Surrogate-model predictions for real and hypothetical materials.

Calculations on InPt2Rh [Fmmm] with ML-r2SCAN yield a ΔEf of -0.3 eV/atom.
Calculations on AgRh5Y6 [Immm] with ML-r2SCAN yield a ΔEf of -0.8 eV/atom.
Calculations on InPPb2Te4 [R-3m] with ML-r2SCAN+rVV10 yield a ΔEf of -0.2 eV/atom.
With ML-r2SCAN, we obtain for Ag3F12IMg4Zr [P3] a ΔEf of -3.0 eV/atom.
With ML-HSE06, we obtain for Ge3O8Sr2 [Pmn21] a ΔEf of -2.2 eV/atom.
Calculations on HfAuZn2 [F-43m] with ML-r2SCAN yield a ΔEf of -0.3 eV/atom.
With ML-r2SCAN, we obtain for BrF4K2NaSeZr [I4mm] a ΔEf of -2.9 eV/atom.
With ML-r2SCAN, we obtain for NiPdYZn22Zr [P4/mmm] a ΔEf of -0.2 eV/atom.
With ML-r2SCAN+U, we obtain for Mo7O30Sm7 [P-1] a ΔEf of -2.8 eV/atom.
Calculations on Cs2Lu6Zr3Pd4O21 [I4/mmm] with ML-r2SCAN yield a ΔEf of -2.8 eV/atom.
With ML-r2SCAN+U+rVV10, we obtain for Br6Cs2KMo [Fm-3m] a ΔEf of -1.6 eV/atom.
Calculations on Ag3Na3P2 [R-3m] with ML-HSE06 yield a ΔEf of -0.3 eV/atom.
Calculations on Mn4P3Zr2 [P-62m] with ML-r2SCAN yield a ΔEf of -0.9 eV/atom.
Calculations on Br5Ca2Na [Immm] with ML-r2SCAN+rVV10 yield a ΔEf of -2.1 eV/atom.
Calculations on Bi4GeSeTe6 [P21/m] with ML-vdW-DF-cx yield a ΔEf of -0.2 eV/atom.
With ML-r2SCAN+rVV10, we obtain for Bi4CuMn2 [C2/m] a ΔEf of 0.0 eV/atom.